Machine-learning estimates, not calculations

Compound; Case; Theory; Remark; -2/-3 thermodynamic level (from VBM) [eV]
fluorite CaF2; Cd in place of one Ca atom paired with Ga replacing a Ca atom; surrogate HSE06; shallow levels aren't counted; 8.68